Properties predicted by machine learning for real and hypothetical materials (not calculations).

1. R-3m RbNdS2(10-14) on Ibam SiS2(010), fit 2: ML-r2SCAN+rVV10 with HSE06 band edges (remark: 4f levels left out) valence band step from SiS2 to RbNdS2 1.85 eV
2. cubic MgRh2O4(110) covered by fluorite ThO2(110): ML-r2SCAN+rVV10 with HSE06 band edges valence band step from MgRh2O4 to ThO2 -1.58 eV